Estimates, from a fitted model

For each compound: ML-estimated ion-clamped dielectric constant; ML-estimated thermal conductivity κ [W/(m K)]; ML-estimated Debye temperature [K]; ML-estimated linear thermal expansivity [10⁻⁶/K]; ML-estimated bulk modulus B [GPa]
HfCrNCl₄ = 4.11 1.76 220 15 30.3
In₂FeTe₄ = 9.5 1.67 170 9 29.3
Ge₂Bi₂S₄Se = 13.5 0.71 210 14 41.0
TmZn3Pd3F21 = 2.87 1.93 300 18 31.8
Sr₃MgTa₂O₉ = 3.95 2.98 450 9 148
Cr₁.₉HgSb₀.₁S₄ = 8.4 2.11 240 7.8 91
ZrNF = 5.2 6.5 510 9 167
Ag₂Sb₄S₇ = 9.7 0.63 170 17 25.9
LiLaY₄O₈ = 3.92 1.75 460 12 122
Ba2Co2Ga12O22 = 3.44 2.77 440 9 137
SnV₂O₆ = 6.2 5.7 590 8 204
Nd₂Y₃NbCl₆O₂₅ = 3.11 1.63 310 21 48.0
AlNaO4 = 2.35 3.51 550 20 64
InScSe₃ = 7.3 1.74 200 11 35.4
Na₂TiO₃ = 3.14 2.85 470 18 65
YbMn₂Bi₂ = 14.6 2.92 170 14 39.2
Nd₀.₆Ho₅.₄WO₁₂ = 4.07 1.89 400 9 154
Hf₀.₆₃Y₀.₃₇O₁.₉ = 4.19 2.68 490 7.7 173
GeC = 7.3 536 740 3.4 198
Ba₃Ti₃WSe₁₂ = 7.9 0.60 180 16 31.4
Ga₂Ti₂O₇ = 4.18 3.90 550 6.3 142
Cd0.93Cu0.07O = 5.1 4.64 320 12 140
KV3Se3 = 8.2 2.01 230 21 39.6
LuBr₃ = 3.45 1.48 140 22 17.7